Values estimated by a neural network for possibly hypothetical materials (not calculations)

ML-r²SCAN run on Pt5Cu2Si (Pbam, No. 55) finished: ħω_p = 3.9 eV